Machine-learned estimates follow: all values approximate what the named method would give, and none is a calculation or measurement. Some random noise has been added.

At the ML-estimated HSE06 level, the binding energy for neutral pair from neutral constituents (isolated defects minus complex) for the Bᵢ–Hᵢ complex in zinc-blende Si₀.₅Ge₀.₅ (F4̄3m, ordered alloy) is about 2.6 eV.
Turning to an interstitial vanadium atom neighboring an interstitial Mo atom in germanium (Ge), the ML-estimated HSE06 pair binding energy (isolated defects minus complex) for neutral pair from neutral constituents amounts to 1.3 eV.
In the ML-estimated HSE06 description of N on Ge's site next to interstitial H in zinc-blende SiGe (F-43m, an ordered alloy), the binding energy of the complex (energy released on pairing) for neutral pair from neutral constituents is 2.6 eV.
For the titanium interstitial held at a vacancy with three Ga on neighbouring lattice sites in diamond-cubic Ge (Fd-3m) (remark: all defects neutral), the incremental interstitial binding energy at the ML-estimated HSE06 level of theory is 2.37 eV.
Applied to the F_Si–Pt_i complex in elemental silicon-I, ML-estimated HSE06 gives the binding energy (positive if they attract) (between neutral defects) as 3.1 eV.
The total association energy (energy released when the vacancy and all dopants come together, all species neutral) for a vacant site bordered by two Se and two As in substitutional positions in germanium, according to ML-estimated HSE06, is 7.4 eV.
Property: binding energy (positive if they attract) (between neutral defects); system: a silver–tantalum defect pair (Ag_i–Ta_Ge) in zinc blende Si0.5Ge0.5 (F-43m, cubic, modeled as an ordered alloy); ML-estimated HSE06 value: 0.8 eV.
System: Br_Ge-Ca_Si in zinc blende Si0.5Ge0.5 (chemically ordered alloy); functional: ML-estimated HSE06; E_bind for neutral pair from neutral constituents (energy cost of separating the pair): 3.6 eV.
Applied to the complex formed when the F_i defect joins the dopant-decorated vacancy Al3V in Ge (germanium), ML-estimated HSE06 gives the sequential binding energy (energy with which the preformed neutral cluster holds one further neutral interstitial) as 3.7 eV.
Evaluating the binding energy E$_{b}$ (energy released on pairing) for neutral defects for Au$_{i}$-Ru$_{Si}$ in diamond cubic Si (Fd$\bar{3}$m, cubic) with ML-estimated HSE06 gives about 1.8 eV.
For O on a lattice site paired with Au on a lattice site in diamond-cubic Ge (Fd$\bar{3}$m), ML-estimated HSE06 gives the binding energy (positive if they attract) (between neutral defects) as about 1.2 eV.
When a nearest-neighbor Au$_\text{i}$–C$_\text{Ge}$ pair in α-Ge is treated with ML-estimated HSE06, the E$_{bind}$ (positive if bound) for neutral defects is about 0.6 eV.
If you need the pairing energy for neutral pair from neutral constituents (positive means attraction) for a pair made of hydrogen at the germanium position and a hydrogen interstitial defect in zinc-blende Si0.5Ge0.5 (ordered alloy phase), ML-estimated HSE06 gives 2.6 eV.
At the ML-estimated HSE06 level, the association energy (positive means attraction) for neutral defects for W on Si's site next to interstitial N in diamond cubic Si (Fd-3m) is 2.4 eV.
For the complex formed when interstitial lithium joins a cluster of two P substituted next to a vacancy in diamond-cubic Ge, ML-estimated HSE06 gives the interstitial trapping energy (energy before capture minus energy after, neutral charge states throughout) as about 2.30 eV.
Note that the ML-estimated HSE06 binding energy E_b (neutral pair from neutral constituents, positive = bound) for a Cd dopant on a Si site complexed with an Al interstitial (Cd_Si–Al_i) in zinc-blende SiGe (ordered alloy structure) is 2.23 eV.
The incremental binding energy (separate cluster and interstitial minus the combined complex, all neutral) that ML-estimated HSE06 assigns to an interstitial ruthenium atom trapped by the dopant-decorated vacancy Bi3V in Si is about 1.1 eV.
